Machine-learning estimates, not calculations

At the surrogate r2SCAN+rVV10 level, La (001) on a TaN-terminated Ta2N (10−11) substrate (remark: this method has passed no lab check, and failed one on pairs that react) shows an interfacial work of separation of 2.51 J/m².

According to surrogate r2SCAN+rVV10, a PtIn2 (111)/RbTmS2 (10-14) junction (remark: this method failed a lab check: work of separation) has an interfacial work of separation of 0.81 J/m².

According to surrogate r2SCAN+rVV10, a ScAl3 (100)/Ru2B3 (10-12) junction has an interfacial work of separation of 4.03 J/m².

At the surrogate r2SCAN+rVV10 level, a Bi2Se3 (0001)/BaMg2Sb2 (0001) junction shows an interfacial work of separation of 0.41 J/m².

At the surrogate r2SCAN+rVV10 level, a NbIr3 (100)/AgIn5Se8 (001) junction (remark: this method failed a lab check: work of separation) shows an interfacial work of separation of 2.35 J/m².

According to surrogate r2SCAN+rVV10, I4/m Zr5Te4(110) on Fm-3m PtIn2(110) has an interfacial work of separation of 1.21 J/m².

At the surrogate r2SCAN+rVV10 level, a TaNi3 (100)/HfH2 (112) junction shows an interfacial work of separation of 3.61 J/m².

According to surrogate r2SCAN+rVV10, Fm-3m ZrO2(111) on P3121 BiPO4(10-10) has an interfacial work of separation of 1.19 J/m².